Machine-learning estimates, not calculations

| Formula | Method | Remark | Interfacial work of separation [J/m2] |
|---|---|---|---|
| Ac(111) [Fm-3m]/ZnSnP2(110) [I-42d] interface | ML-estimated r²SCAN+rVV10 | this method failed a lab check: work of separation | 2.04 |
| TaN(10-10) [P-6m2]/PtP2(100) [Pa-3] interface | ML-estimated r²SCAN+rVV10 | this method failed a lab check: work of separation | 1.37 |